# A fitted model's guesses for real and hypothetical materials (not calculations)

ML-r²SCAN + SOC run on Mg(HF2)2 (Fddd) finished: conduction spin splitting coefficient α = 0.0000 eV Å
ML-r²SCAN + SOC run on C13H9ClBr2O6 (P-1) finished: conduction spin splitting coefficient α = 0.0000 eV Å
ML-r²SCAN + SOC run on Hg2CdZn5Se2S6 (P-1) finished: conduction spin splitting coefficient α = 0.0659 eV Å
ML-r²SCAN + SOC run on RbBiS2O8 (R-3) finished: conduction spin splitting coefficient α = 0.0000 eV Å
ML-r²SCAN + SOC run on MnSc2O5 (I4/m) finished: conduction spin splitting coefficient α = 0.0000 eV Å
ML-r²SCAN + SOC run on Mo3In4Fr6Se12S6 (P1) finished: conduction spin splitting coefficient α = 0.0779 eV Å
ML-r²SCAN + SOC run on MgSrAsH (R-3m) finished: conduction spin splitting coefficient α = 0.0000 eV Å
ML-r²SCAN + SOC run on TiAg2TeSe2 (C2/m) finished: conduction spin splitting coefficient α = 0.0000 eV Å
ML-r²SCAN + SOC run on HgV2O6 (P-1) finished: conduction spin splitting coefficient α = 0.0000 eV Å
ML-r²SCAN + SOC run on Ga3In4Zn4ScSe15 (P-1) finished: conduction spin splitting coefficient α = 0.0000 eV Å
ML-r²SCAN + SOC run on SnHgLi2Se2S2 (P42/nnm) finished: conduction spin splitting coefficient α = 0.1262 eV Å
ML-r²SCAN + SOC run on As4HClN2S2 (P21/c) finished: conduction spin splitting coefficient α = 0.0000 eV Å
ML-r²SCAN + SOC run on PbC5ONH4ZnCl (P-1) finished: conduction spin splitting coefficient α = 0.0000 eV Å
ML-r²SCAN + SOC run on C10H6Br2O (C2) finished: conduction spin splitting coefficient α = 0.0741 eV Å
ML-r²SCAN + SOC run on TlHVO3 (P21/c) finished: conduction spin splitting coefficient α = 0.0000 eV Å
ML-r²SCAN + SOC run on Ca2PN3 (P6322) finished: conduction spin splitting coefficient α = 0.0588 eV Å
ML-r²SCAN + SOC run on ScTlS2 (R-3m) finished: conduction spin splitting coefficient α = 0.0000 eV Å
ML-r²SCAN + SOC run on La4Bi3AsPd4Se12 (P3) finished: conduction spin splitting coefficient α = 0.3780 eV Å
ML-r²SCAN + SOC run on HfMg7N6 (Ibam) finished: conduction spin splitting coefficient α = 0.0000 eV Å
ML-r²SCAN + SOC run on Ce3Li2Na4Cl18 (R-3) finished: conduction spin splitting coefficient α = 0.0000 eV Å
ML-r²SCAN + SOC run on Mo2ScRb3O9 (P-3m1) finished: conduction spin splitting coefficient α = 0.0000 eV Å
ML-r²SCAN + SOC run on In2Te2Se (I41md) finished: conduction spin splitting coefficient α = 0.2981 eV Å
ML-r²SCAN + SOC run on VGa7Cu8O16 (C2/m) finished: conduction spin splitting coefficient α = 0.0000 eV Å
ML-r²SCAN + SOC run on N8H14Si8 (P-1) finished: conduction spin splitting coefficient α = 0.0000 eV Å